Neural-network predictions (not first-principles results).

Within ML-r²SCAN, the (110) surface of Nb2IrB2 (space group P4/mbm) is found to have a surface energy γ of 3.1 J/m2.
the cubic BaF₂(110)/rhombohedral GaF₃(10-14) heterojunction was studied in ML-r²SCAN+rVV10 with HSE06 band edges, where its E_v(BaF₂) - E_v(GaF₃) equals 2.3 eV.
amorphous Si79Y21 oxide was studied in ML-r²SCAN (remark: a learned potential made the glass), where its estimated E_gap (incl. tail states) equals 4.8 eV.
amorphous Ag29Sr19Sb4Te48 was studied in ML-r²SCAN (remark: a learned potential made the glass), where its static dielectric constant equals 22.
Within ML-r²SCAN with HSE06 band edges, ZrSi on N-terminated diamond(001) (remark: this method failed a lab check) is found to have a φ_Bn of 3.4 eV.
Zr₂CrMn₂Rh₄Pd₉ (space group P-62m, #189) was studied in ML-r²SCAN+rVV10, where its formation energy from the elements equals -0.4 eV per atom.
Within ML-r²SCAN, Y3AsSe2 (space group Immm) is found to have a formation energy from the elements of -2.0 eV per atom.
Within ML-r²SCAN, Zr₂NiIn (space group P2₁/m, #11) is found to have a resistivity ρ at 300 K of 77 μΩ·cm.
a Ta₅GaGe₂(101) slab (space group I4/mcm, #140) was studied in ML-r²SCAN, where its surface energy γ equals 2.3 J/m2.
the interface between Hf₀.₈P₀.₂O₂.₁ and 4H-SiC was studied in ML-r²SCAN with hybrid band edges (remark: a learned potential made the glass; this method failed a lab check), where its conduction band discontinuity (barrier for electrons) equals 1.5 eV.
F-43m CuBr(100) on Pm-3m BaSnO3(110), fit 3 was studied in ML-r²SCAN+rVV10 (remark: this method failed a lab check), where its work of separation equals 0.9 J/m2.
Within ML-r²SCAN, a La₃Th₄Ga₃(1-10) slab (space group P-1, #2) is found to have an electron work function of 3.1 eV.